Estimates for ideal, clean interfaces

MgCu2-type YPt2 (111) on a cubic Ge (100) substrate
functional: ML-estimated r2SCAN+rVV10
remark: this method failed a lab check: work of separation
work of separation: 2.68 J/m²

tetragonal FeNi (001) on a hexagonal NdGa2 (0001) substrate
functional: ML-estimated r2SCAN+rVV10
work of separation: 3.13 J/m²

Fm-3m LaTe(100) on P-4m2 AlGaAs2(001) [zincblende (100)]
functional: ML-estimated r2SCAN+rVV10
remark: this method failed a lab check: work of separation
work of separation: 1.2 J/m²

rhombohedral KSmS2 (10-14) on a SnSe (010) [Cmcm] substrate
functional: ML-estimated r2SCAN+rVV10
work of separation: 0.52 J/m²